Predictions of a model fitted to DFT for materials that may not exist (not simulated directly).

ML-DFT-r2SCAN run on RaNi2O3 (Immm), at 300 K finished: percentage contribution of four-phonon processes to the scattering of heat-carrying phonons = 9.4
ML-DFT-HSE06 run on Fe1 Ga1 O3 (0001) (R32, no. 155), from the bulk band edges finished: E_vac − E_CBM = 3.43 eV
ML-DD-r2SCANH with spin-orbit coupling run on Pb1 S2 (R-3m, no. 166) finished: E_g^dir − E_g (DD-r2SCANH) = 0.249 eV
ML-r2SCAN+rVV10 run on interface between Ni(001) and Al-terminated Ta2AlC(0001) (211 MAX type) (remark: this method failed a lab check) finished: equilibrium contact angle = 51 degrees
ML-r2SCAN+rVV10 run on C12H16N2O2S (P-1, no. 2) finished: elastic modulus c66 = 7.0 GPa
ML-r2SCAN+U run on Cu2V2O7 (Fdd2) finished: estimated minimum vertical gap between the valence and conduction bands = 2.02 eV
ML-r2SCAN+U run on Sr3Fe2RuO9 (P4/mmm) finished: vibrational contribution to the free energy at 298 K = 25 meV/atom
ML-r2SCAN+rVV10 run on As3 La1 Mg3 (P63mc, no. 186) finished: Debye temperature Θ_D based on the mean phonon frequency ⟨ω⟩ = 337 K
ML-r2SCAN+rVV10 run on interface between Cu(111) and Ta2C(0001) (anti-CdI2 type) finished: interfacial distance = 2.21 angstrom
ML-DFT-HSE06 run on ZnIn2SnP4 (I-42m), Cr on Zn's site (remark: further charges may be stable) finished: donor level (0/+1) below E_c = 1.08 eV
ML-r2SCAN, against HSE06's band edges run on O3 Si1 Sr1 (C2/c, no. 15), Br_i center finished: distance of the deepest charge transition level from the closer band edge = 2.21 eV
ML-r2SCAN+U run on MnV2RuO8 (Cmmm) finished: elastic modulus c11 = 472 GPa
ML-r2SCAN+rVV10 run on Cu2 Pd1 S6 (P-31m, no. 162) finished: fractional change in magnetic moment per fractional change in volume = 1.98
ML-DFT-r2SCAN run on Al2 Co2 Sr1 (P21/m, no. 11) finished: worst-axis ρ_0λ = 69 ×10⁻¹⁶ Ω m²
ML-DFT-r2SCAN run on FeSeS (P21/c) finished: total IR intensity = 1292 km/mol
ML-r2SCAN+U shifted to the HSE06 gap run on ZnNi(CO3)2 (R-3) finished: n_o(589 nm) = 1.88
ML-r2SCAN+U run on Cr1 Ni1 O4 Sc1 (Imma, no. 74), T = 300 K finished: isochoric heat capacity per unit volume = 2.88 MJ/(m³ K)
ML-DFT-r2SCAN run on O7 Ta2 Zn2 (C2, no. 5) finished: largest ω_LO among the polar modes = 911 cm⁻¹
ML-DFT-r2SCAN run on Al2 In24 Ni1 (I4/mmm, no. 139) finished: elastic modulus c44 = 7.0 GPa
ML-r2SCAN+U run on NaPaCoWO6 (P21) finished: largest spin magnetic moment in an atom-centered sphere = 2.63 Bohr magnetons
ML-DFT-r2SCAN run on Cl1 Ga2 Ru2 (I4/mmm, no. 139) finished: universal anisotropy index A^U = 2.42
ML-DFT-r2SCAN run on Au1 Ga1 Sc1 (F-43m, no. 216) finished: maximum phonon gap width Δω_max = 24 cm⁻¹
ML-r2SCAN+U run on SrCrB3F15 (P1) finished: elastic modulus c12 = 13 GPa
ML-r2SCAN+rVV10 run on PbGe3Se4 (P2) finished: volume = 25.7 Å³ per atom
ML-DFT-r2SCAN run on Al1 Y12 Zn6 (Im-3, no. 204) finished: localised surface plasmon Q factor (−ε_1/ε_2) for 633 nm light = 0.22
ML-DFT-r2SCAN run on As4 Au8 Ni18 Si3 (I-42d, no. 122) finished: speed of sound (longitudinal) = 4.43 km/s
ML-r2SCAN+rVV10 shifted to the HSE06 gap run on MgTaO4 (P-1) finished: estimated excess of the optical onset over the energy gap = 0.139 eV
ML-r2SCAN+rVV10 run on K8 S1 Sb2 (Immm, no. 71) finished: conduction-band effective mass along c = 0.234 m0
ML-r2SCAN+U run on Cr1 O6 Pd1 Sr2 (R-3, no. 148) finished: ∂E_g/∂p = 0 meV/GPa
ML-HSE06 + spin-orbit coupling run on In0.625Al0.375As/Al0.5625Ga0.4375As0.625Sb0.375 on InP(001) finished: estimated band gap E_g of In0.625Al0.375As = 1.14 eV
ML-DFT-r2SCAN run on LaNi3Ga9 (R32) finished: elastic modulus c12 = 66 GPa
ML-r2SCAN+rVV10 with HSE06 band edges run on Ca1 Cd2 Mg1 Se4 (I-42m, no. 121), Li_Ca center, in the growth limit that most favours this defect (remark: further charges may be stable) finished: defect formation energy at the valence band maximum (q = +1) = 0.65 eV